Machine-learning estimates, not calculations

Within estimated r2SCAN+rVV10, SrCaSi(001) (Pnma)/GaS(0001) (P63/mmc) is found to have a separation work of 0.79 J m⁻². Within estimated r2SCAN+rVV10, NbN(10-11) (P-6m2)/PdCoO2(01-12) (R-3m) is found to have a separation work of 3.52 J m⁻².